Estimates from a network trained on simulations for real and hypothetical materials (not simulated directly)

CaCuS2F (space group P4/nmm) by ML-DFT (r2SCAN) → G 29.1 GPa